1. ZnMgO2 (Pmc21), F-on-O substitution (F_O), Δμ at the growth limit of lowest defect ΔHf: ML-r2SCAN with HSE06 band edges (remark: further charges may be stable) formation energy with Fermi level in mid gap -0.3 eV
2. BeAs2 (C2/c), P-on-As substitution (P_As), Δμ at the growth limit of lowest defect ΔHf: ML-r2SCAN with HSE06 band edges (remark: further charges may be stable) formation energy with Fermi level in mid gap 0.1 eV
3. SnBaF6 (R-3), Ga-on-Sn substitution (Ga_Sn), Δμ at the growth limit of lowest defect ΔHf: ML-r2SCAN with HSE06 band edges (remark: further charges may be stable) formation energy with Fermi level in mid gap -0.2 eV
4. ScSe2 (C2/m), Mg in an interstitial position (Mg_i): an ML model of the study of a defect (r2SCAN, against HSE06's band edges) (remark: further charges may be stable) defect's formation energy in mid-gap, under the growth that favours it 1.2 eV